Estimates for ideal, clean interfaces

Compound; Theory; Remark; Separation work [J/m²]
cubic LaCd(111) deposited on cubic trichromium silicide (111); ML-r2SCAN+rVV10; -; 2.9
tetragonal CoPt(101) deposited on rhombohedral strontium nitride bromide (0001); ML-r2SCAN+rVV10; this method failed a lab check: work of separation; 0.4
Im-3m W(110) on Pm-3m ZrRh3(100); ML-r2SCAN+rVV10; -; 5.6
rhombohedral MgAl2Se4(0001) deposited on rhombohedral manganese titanate (0001); ML-r2SCAN+rVV10; -; 0.4
rhombohedral indium fluoride (0001) deposited on trigonal tin diselenide (0001); ML-r2SCAN+rVV10; -; 0.2
hexagonal tungsten mononitride (0001) deposited on cubic RuGe(100); ML-r2SCAN+rVV10; this method failed a lab check: work of separation; 4.7
cubic germanium(111) deposited on monoclinic Gd3BiO3(20-1); ML-r2SCAN+rVV10; -; 2
tetragonal ditantalum boride (101) deposited on cubic HoTl(100); ML-r2SCAN+rVV10; -; 3.6
orthorhombic BaPd(010) deposited on hexagonal ruthenium(10-10); ML-r2SCAN+rVV10; -; 2.4
hexagonal palladium monotelluride (0001) deposited on rhombohedral RbHoS2(0001); ML-r2SCAN+rVV10; this method failed a lab check: work of separation; 0.4
Pm-3n V3Si(100) on Pm-3m CuAu3(111); ML-r2SCAN+rVV10; -; 3.2
cubic ThRh3(110) deposited on tetragonal Cr5B3(101); ML-r2SCAN+rVV10; -; 5.3